Estimates for ideal, clean interfaces

{"formula": "Nb (110) on a N-terminated TaN (0001) (tungsten carbide type) substrate", "xc": "ML-r2SCAN+rVV10", "remark": "this method has passed no lab check, and failed one on pairs that react", "interfacial cleavage energy [J m⁻²]": 6.2}
{"formula": "cubic Sc3InN (100) grown on cubic Li2AgSb (100)", "xc": "ML-r2SCAN+rVV10", "remark": "this method failed a lab check: work of separation", "work of separation (WoS) [J m⁻²]": 1.9}
{"formula": "P4/mmm CuAu(001) on Pm-3m TiTc(111)", "xc": "ML-r2SCAN+rVV10", "work of separation (WoS) [J m⁻²]": 4.2}
{"formula": "cubic PtIn2 (111) grown on trigonal BeF2 (10-10)", "xc": "ML-r2SCAN+rVV10", "remark": "this method failed a lab check: work of separation", "work of separation (WoS) [J m⁻²]": 0.4}
{"formula": "TiO2 (112) [I41/amd] grown on orthorhombic Bi2TeO6 (010)", "xc": "ML-r2SCAN+rVV10", "work of separation (WoS) [J m⁻²]": 1.4}
{"formula": "orthorhombic YGe (001) grown on cubic HfIr3 (100)", "xc": "ML-r2SCAN+rVV10", "work of separation (WoS) [J m⁻²]": 4.1}
{"formula": "Fm-3m Co2MnSi(110) on Fm-3m PrH2(110)", "xc": "ML-r2SCAN+rVV10", "work of separation (WoS) [J m⁻²]": 2.5}
{"formula": "Co(0001) on TiB(101) (FeB structure)", "xc": "ML-r2SCAN+rVV10", "remark": "this method has passed no lab check, and failed one on pairs that react", "interfacial cleavage energy [J m⁻²]": 3.9}
{"formula": "hexagonal Hf (10-10) grown on cubic ThGe (100)", "xc": "ML-r2SCAN+rVV10", "work of separation (WoS) [J m⁻²]": 2.7}
{"formula": "cubic PbTe (110) grown on monoclinic Lu2Si2O7 (010)", "xc": "ML-r2SCAN+rVV10", "work of separation (WoS) [J m⁻²]": 0.8}
{"formula": "Cd (0001) on a MnP-type PtSi (210) substrate", "xc": "ML-r2SCAN+rVV10", "remark": "this method has passed no lab check, and failed one on pairs that react", "interfacial cleavage energy [J m⁻²]": 1.6}
{"formula": "P4/mbm Nb3B2(100) on R-3m KLaTe2(01-12)", "xc": "ML-r2SCAN+rVV10", "remark": "this method failed a lab check: work of separation", "work of separation (WoS) [J m⁻²]": 1.2}
{"formula": "Cu(111) on LaGaO3(010) (orthorhombic perovskite structure)", "xc": "ML-r2SCAN+rVV10", "remark": "this method failed a lab check: a work of adhesion's change between two substrates", "interfacial cleavage energy [J m⁻²]": 2}
{"formula": "hexagonal ZrNi3 (10-10) grown on rhombohedral RbPrSe2 (10-11)", "xc": "ML-r2SCAN+rVV10", "remark": "this method failed a lab check: work of separation", "work of separation (WoS) [J m⁻²]": 1.1}
{"formula": "Pb(111) on BaF2(111) (fluorite structure)", "xc": "ML-r2SCAN+rVV10", "remark": "this method failed a lab check: a work of adhesion's change between two substrates", "interfacial cleavage energy [J m⁻²]": 0.3}
{"formula": "tetragonal IrO2 (110) grown on cubic ScSe (100)", "xc": "ML-r2SCAN+rVV10", "work of separation (WoS) [J m⁻²]": 3.6}